Estimates for ideal, clean interfaces

[ML-estimated r²SCAN+rVV10] Fd-3m LuIr2(111) on P312 SrGeTeO6(0001) (remark: this method failed a lab check: work of separation): work per unit area to separate the interface into two free surfaces = 1.99 J/m^2
[ML-estimated r²SCAN+rVV10] monoclinic NbTe2(10-1)/monoclinic Ta6S(10-1) stack: work per unit area to separate the interface into two free surfaces = 1.57 J/m^2
[ML-estimated r²SCAN+rVV10] cubic antiperovskite Ca3PN(100)/rhombohedral KPrTe2(10-14) stack: work per unit area to separate the interface into two free surfaces = 1.19 J/m^2
[ML-estimated r²SCAN+rVV10] phase III KNO3(11-20)/trigonal HfS2(0001) stack: work per unit area to separate the interface into two free surfaces = 0.25 J/m^2